Predictions of a model fitted to DFT for possibly hypothetical materials:

We ran ML-r²SCAN on orthorhombic MgV$_2$Ir$_3$Sb$_3$ [Imm2] and found that its cohesive energy is 5.0 eV atom⁻¹.
We ran ML-r²SCAN on Pb4Mn(SO4)2(OH)6 [P-1] and found that its linear pressure coefficient of E$_g$ is -10 meV/GPa.
We ran ML-r²SCAN on monoclinic La$_4$Ni$_2$Ge$_3$ [P2/m] and found that its elastic constant C$_{13}$ is 46 GPa.
We ran ML-r²SCAN on orthorhombic ZnIn$_7$Co [Pmn2$_1$] and found that its volume scaling exponent of the magnetic moment is 3.6.